β-Al0.25In0.25Ga1.5O3/β-AlIn0.25Ga0.75O3 heterostructure (substrate: β-Al1.5In0.5O3(010))
functional: an ML model of a dielectric-dependent hybrid + spin-orbit coupling
remark: this method failed a lab check
conduction band offset ΔE_c (positive if lower in β-Al0.25In0.25Ga1.5O3): 0.6 eV

PbZr0.75Ti0.25O3/BaZrO3 heterostructure (substrate: LaScO3(001))
functional: an ML model of a dielectric-dependent hybrid + spin-orbit coupling
remark: this method failed a lab check
conduction band offset ΔE_c (positive if lower in PbZr0.75Ti0.25O3): 0.9 eV

β-AlGaO3/β-(In0.125Ga0.875)2O3 heterostructure (substrate: β-Al0.75Ga1.25O3(010))
functional: an ML model of a dielectric-dependent hybrid + spin-orbit coupling
remark: this method failed a lab check
conduction band offset ΔE_c (positive if lower in β-AlGaO3): -1.4 eV

β-(Al0.625Ga0.375)2O3/β-Al1.5In0.25Ga0.25O3 heterostructure (substrate: β-Al1.5Ga0.5O3(001))
functional: an ML model of a dielectric-dependent hybrid + spin-orbit coupling
remark: this method failed a lab check
conduction band offset ΔE_c (positive if lower in β-Al1.25Ga0.75O3): -0.3 eV

K0.5Ag0.5Ta0.75Nb0.25O3/Ba0.5Sr0.5Hf0.25Ti0.75O3 heterostructure (substrate: SrTiO3(001))
functional: an ML model of a dielectric-dependent hybrid + spin-orbit coupling
remark: this method failed a lab check
conduction band offset ΔE_c (positive if lower in K0.5Ag0.5Ta0.75Nb0.25O3): 0.1 eV

β-(Al0.25Ga0.75)2O3/β-Al0.5In0.25Ga1.25O3 heterostructure (substrate: β-Al0.25Ga1.75O3(−201))
functional: an ML model of a dielectric-dependent hybrid + spin-orbit coupling
remark: this method failed a lab check
conduction band offset ΔE_c (positive if lower in β-Al0.5Ga1.5O3): -0.1 eV

β-(Al0.625Ga0.375)2O3/β-(Al0.375Ga0.625)2O3 heterostructure (substrate: β-Al1.5Ga0.5O3(−201))
functional: an ML model of a dielectric-dependent hybrid + spin-orbit coupling
remark: this method failed a lab check
conduction band offset ΔE_c (positive if lower in β-Al1.25Ga0.75O3): -0.5 eV

Ba0.5Pb0.5TiO3/La0.5Bi0.5GaO3 heterostructure (substrate: AgTaO3(001))
functional: an ML model of a dielectric-dependent hybrid + spin-orbit coupling
remark: this method failed a lab check
conduction band offset ΔE_c (positive if lower in Ba0.5Pb0.5TiO3): 1.3 eV

BaSn0.25Ti0.75O3/SrZr0.5Sn0.5O3 heterostructure (substrate: AgTaO3(001))
functional: an ML model of a dielectric-dependent hybrid + spin-orbit coupling
remark: this method failed a lab check
conduction band offset ΔE_c (positive if lower in BaSn0.25Ti0.75O3): 2.8 eV

Ba0.5Sr0.5Hf0.75Ti0.25O3/AgTaO3 heterostructure (substrate: Ba0.5Pb0.5SnO3(001))
functional: an ML model of a dielectric-dependent hybrid + spin-orbit coupling
remark: this method failed a lab check
conduction band offset ΔE_c (positive if lower in Ba0.5Sr0.5Hf0.75Ti0.25O3): -0.6 eV

LaInO3/La0.5Y0.5LuO3 heterostructure (substrate: SrTiO3(001))
functional: an ML model of a dielectric-dependent hybrid + spin-orbit coupling
remark: this method failed a lab check
conduction band offset ΔE_c (positive if lower in LaInO3): 1.8 eV

β-Al0.25In0.5Ga1.25O3/β-(Al0.125Ga0.875)2O3 heterostructure (substrate: β-Al0.25In0.25Ga1.5O3(010))
functional: an ML model of a dielectric-dependent hybrid + spin-orbit coupling
remark: this method failed a lab check
conduction band offset ΔE_c (positive if lower in β-Al0.25In0.5Ga1.25O3): 0.5 eV

Ba0.5Pb0.5TiO3/NaSbO3 on AgTaS3(001)
functional: an ML model of a dielectric-dependent hybrid + spin-orbit coupling
remark: this method failed a lab check
conduction band offset ΔE_c (positive if lower in Ba0.5Pb0.5TiO3): -1.0 eV

KNbO3/YInO3 heterostructure (substrate: KNbO3(001))
functional: an ML model of a dielectric-dependent hybrid + spin-orbit coupling
remark: this method failed a lab check
conduction band offset ΔE_c (positive if lower in KNbO3): 2.0 eV

β-Al0.75In0.5Ga0.75O3/β-(In0.125Ga0.875)2O3 heterostructure (substrate: β-Al1.25In0.25Ga0.5O3(−201))
functional: an ML model of a dielectric-dependent hybrid + spin-orbit coupling
remark: this method failed a lab check
conduction band offset ΔE_c (positive if lower in β-Al0.75In0.5Ga0.75O3): -0.2 eV

AgNbO3/BaSnO3 on La0.5Y0.5Al0.25Lu0.75O3(001)
functional: an ML model of a dielectric-dependent hybrid + spin-orbit coupling
remark: this method failed a lab check
conduction band offset ΔE_c (positive if lower in AgNbO3): 0.0 eV